# Approximate values from a learned model for known or invented materials (not simulated directly)

[ML-r2SCAN+rVV10] potassium cerium selenide (KCeSe2) (#166): estimated volume deformation potential of the minimum direct band gap = 1.25 eV